Estimated by a model fitted to DFT

Within ML-estimated r2SCAN+rVV10, rhombohedral MgAl2Se4(0001) with a rhombohedral RbSmSe2(0001) overlayer is found to have an interface separation energy of 0.19 J/m^2. Within ML-estimated r2SCAN+rVV10, cubic iridium(111) with a cubic HoTl(111) overlayer is found to have an interface separation energy of 3.78 J/m^2. Cmcm Zr3AlN(021) on P6/mmm AlB2(10-12) was studied in ML-estimated r2SCAN+rVV10, where its interface separation energy equals 4.28 J/m^2. Within ML-estimated r2SCAN+rVV10, cubic boron phosphide (111)B with a cubic carbon(111) overlayer is found to have an interface separation energy of 0.88 J/m^2. Within ML-estimated r2SCAN+rVV10, orthorhombic calcium stannate (010) with a monoclinic lanthanum tantalate (100) overlayer is found to have an interface separation energy of 1.36 J/m^2. Within ML-estimated r2SCAN+rVV10, orthorhombic dinickel silicide (001) with an A15 tungsten(110) overlayer is found to have an interface separation energy of 5.55 J/m^2. monoclinic niobium diarsenide (001) with a rhombohedral antimony(01-15) overlayer was studied in ML-estimated r2SCAN+rVV10, where its interface separation energy equals 1.6 J/m^2. body-centered cubic lithium(110) with a hexagonal niobium disilicide (0001) overlayer was studied in ML-estimated r2SCAN+rVV10, where its interface separation energy equals 1.93 J/m^2. hexagonal SrIn2P2(0001) with an orthorhombic scandium(III) telluride (001) overlayer was studied in ML-estimated r2SCAN+rVV10, where its interface separation energy equals 0.98 J/m^2. Within ML-estimated r2SCAN+rVV10, face-centered cubic lead(111) with a cubic ScPt3(111) overlayer is found to have an interface separation energy of 2.27 J/m^2. F-43m ScPtSb(110) on Fm-3m KF(100) was studied in ML-estimated r2SCAN+rVV10, where its interface separation energy equals 0.58 J/m^2. Within ML-estimated r2SCAN+rVV10, cadmium(0001) bonded to molybdenum dioxide (010) (remark: this method has passed no lab check, and failed one on pairs that react) is found to have a work of interfacial separation per unit area of 0.65 J/m^2.